# Neural-network predictions for known or invented materials (not simulated directly)

ML-DFT-r2SCAN predicts that SnNd2S5(121) in #55 (remark: 4f levels left out) has an ionization energy of 5.57 eV. ML-r2SCAN+rVV10 gives the (010) surface of HoCuPtS3 in P212121 (remark: 4f levels left out) an ionization energy of 5.51 eV. ML-DFT-r2SCAN gives AlCuSrSe3(001) in #11 an ionization energy of 4.71 eV. ML-r2SCAN+rVV10 gives the (30-1) surface of Ti2O5 in C2 an ionization energy of 7.00 eV. ML-DFT-r2SCAN gives the (100) surface of CsKHg2As2O8 in P21 an ionization energy of 6.31 eV. ML-DFT-r2SCAN predicts that GaMgNOF6(100) in #46 has an ionization energy of 8.31 eV. ML-DFT-r2SCAN predicts that LiB2CN(210) in #62 has an ionization energy of 4.12 eV. ML-r2SCAN+U predicts that a (201)-oriented surface of iron(III) arsenate (FeAsO4) in #62 has an ionization energy of 7.89 eV.